MgNb2O6 (110) [Pbcn] with a ZrAl3 (001) [I4/mmm] overlayer
functional: ML-r2SCAN+rVV10 with HSE06 band edges
remark: this method failed a lab check
electron barrier: 0.79 eV

Ga3PO7 (11-20) [R3m] with a TaO2 (100) [P42/mnm] overlayer
functional: ML-r2SCAN+rVV10 with HSE06 band edges
remark: this method failed a lab check
electron barrier: 0.88 eV